Values estimated by a neural network for known or invented materials (not calculations).

## orthorhombic Zn2InNbN4 (No. 31)
ML-DFT (r2SCAN) results
estimated change in the smallest direct energy gap per unit volumetric strain: -3.48 eV

## monoclinic Sr2CoSbO6 (No. 14)
ML-r2SCAN+U results
estimated change in the smallest direct energy gap per unit volumetric strain: -0.96 eV

## tetragonal Nb2Fe2AlSb (No. 122)
ML-DFT (r2SCAN) results
estimated change in the smallest direct energy gap per unit volumetric strain: 0.12 eV

## Li2CrSi4O10 (P-1)
ML-r2SCAN+U+rVV10 results
estimated change in the smallest direct energy gap per unit volumetric strain: 2.38 eV

## Ge3(AsO4)F3 (R3)
ML-DFT (r2SCAN) results
estimated change in the smallest direct energy gap per unit volumetric strain: 1.31 eV

## trigonal Na2NdYSe4 (No. 156)
ML-r2SCAN+rVV10 results
remark: 4f levels left out
estimated change in the smallest direct energy gap per unit volumetric strain: 1.50 eV

## monoclinic SrBeScBO5 (No. 8)
ML-DFT (r2SCAN) results
estimated change in the smallest direct energy gap per unit volumetric strain: -1.66 eV

## tetragonal ordered Mg2Sn0.5Ge0.5 (No. 123)
ML-DFT (r2SCAN) results
estimated change in the smallest direct energy gap per unit volumetric strain: 0.33 eV

## monoclinic CaVTaO4 (No. 15)
ML-r2SCAN+U results
estimated change in the smallest direct energy gap per unit volumetric strain: 0.63 eV

## CaMn(PO4)2 (C2/m)
ML-r2SCAN+U results
estimated change in the smallest direct energy gap per unit volumetric strain: -3.37 eV

## monoclinic YCuSe2 (No. 12)
ML-DFT (r2SCAN) results
estimated change in the smallest direct energy gap per unit volumetric strain: 1.72 eV

## monoclinic Co2(AsO4)Br (No. 11)
ML-r2SCAN+U results
estimated change in the smallest direct energy gap per unit volumetric strain: 1.45 eV

## LiNiGeO4 (Imma)
ML-r2SCAN+U results
estimated change in the smallest direct energy gap per unit volumetric strain: -0.23 eV

## trigonal Zn3Fe4GePb2O15 (No. 147)
ML-r2SCAN+U results
estimated change in the smallest direct energy gap per unit volumetric strain: -2.40 eV

## triclinic K2FeCl3F2 (No. 2)
ML-r2SCAN+rVV10 results
estimated change in the smallest direct energy gap per unit volumetric strain: 0.67 eV

## Nb2O5 (C2/m)
ML-r2SCAN+rVV10 results
estimated change in the smallest direct energy gap per unit volumetric strain: 0.50 eV

## S2Bi2Ge4O13 (P21/m)
ML-r2SCAN+U results
estimated change in the smallest direct energy gap per unit volumetric strain: -0.74 eV

## tetragonal CaHfCu2TeF7 (No. 129)
ML-r2SCAN+U results
estimated change in the smallest direct energy gap per unit volumetric strain: -0.92 eV

## tetragonal ordered AgIn0.5Ga0.5S2 (No. 121)
ML-r2SCAN+rVV10 results
estimated change in the smallest direct energy gap per unit volumetric strain: -2.02 eV

## orthorhombic K2AgCoF6 (No. 71)
ML-r2SCAN+U results
estimated change in the smallest direct energy gap per unit volumetric strain: 3.28 eV

## triclinic AgCu2MgO2(SeO4)2 (No. 1)
ML-DFT (r2SCAN) results
estimated change in the smallest direct energy gap per unit volumetric strain: 0.39 eV

## monoclinic Ag3In2LaS6 (No. 5)
ML-r2SCAN+rVV10 results
estimated change in the smallest direct energy gap per unit volumetric strain: -0.07 eV

## Cu3Ge4Rh3SO12 (Imma)
ML-DFT (r2SCAN) results
estimated change in the smallest direct energy gap per unit volumetric strain: -2.78 eV

## monoclinic Cs5ZnPbBr11 (No. 14)
ML-r2SCAN+rVV10 results
estimated change in the smallest direct energy gap per unit volumetric strain: 0.83 eV

## monoclinic Cu3SnP7 (No. 11)
ML-DFT (r2SCAN) results
estimated change in the smallest direct energy gap per unit volumetric strain: 0.39 eV

## FrPtO2F (P4mm)
ML-DFT (r2SCAN) results
estimated change in the smallest direct energy gap per unit volumetric strain: -0.88 eV

## trigonal Hf4Th2Te3N6 (No. 164)
ML-DFT (r2SCAN) results
estimated change in the smallest direct energy gap per unit volumetric strain: 0.28 eV

## Bi2YbInO6 (R3)
ML-r2SCAN+U results
estimated change in the smallest direct energy gap per unit volumetric strain: 0.04 eV